Estimates for ideal, clean interfaces

Calculations on Ti(10-11) on top of Ru2Si(010) with ML-predicted r2SCAN+rVV10 yield a work of separation of 5.31 J m-2. Calculations on Ru(10-11) on top of Zr(0001) with ML-predicted r2SCAN+rVV10 yield a work of separation of 5.58 J m-2. With ML-predicted r2SCAN+rVV10, we obtain for Co2B(110) on top of InP(111)B (remark: this method failed a lab check: work of separation) a work of separation of 3.52 J m-2. With ML-predicted r2SCAN+rVV10, we obtain for tetragonal YSi2(001) on top of Ni3P(110) a work of separation of 2.88 J m-2. With ML-predicted r2SCAN+rVV10, we obtain for Ba2MgWO6(110) on top of LiAlGe(110) a work of separation of 1.09 J m-2. Calculations on Imma BaAg2(011) on P4/mmm NbRu(101) with ML-predicted r2SCAN+rVV10 yield a work of separation of 2.03 J m-2. With ML-predicted r2SCAN+rVV10, we obtain for TaB2(0001) on top of Pt3Ge(101) a work of separation of 5.24 J m-2. Calculations on Fm-3m Ag(111) on P63/mmc Os(0001) with ML-predicted r2SCAN+rVV10 yield a work of separation of 3.25 J m-2. Calculations on Pm-3m ScPd3(110) on R-3m SmSI(0001) with ML-predicted r2SCAN+rVV10 (remark: this method failed a lab check: work of separation) yield a work of separation of 0.83 J m-2. Calculations on V(110) on top of Cu(110) with ML-predicted r2SCAN+rVV10 yield a work of separation of 4.09 J m-2. With ML-predicted r2SCAN+rVV10, we obtain for LaRh(010) on top of AuSn4(010) a work of separation of 1.84 J m-2. With ML-predicted r2SCAN+rVV10, we obtain for Li3NbO4(110) on top of NaInSe2(11-20) a work of separation of 0.71 J m-2. With ML-predicted r2SCAN+rVV10, we obtain for InP(110) on top of NiCl2(0001) a work of separation of 0.22 J m-2. With ML-predicted r2SCAN+rVV10, we obtain for V8N(100) on top of IrAs3(100) (remark: this method failed a lab check: work of separation) a work of separation of 4.59 J m-2. Calculations on YPd3(100) on top of Ta2Si(101) with ML-predicted r2SCAN+rVV10 yield a work of separation of 4.09 J m-2. Calculations on CoGa3(111) on top of TaNi3(100) with ML-predicted r2SCAN+rVV10 yield a work of separation of 3.29 J m-2.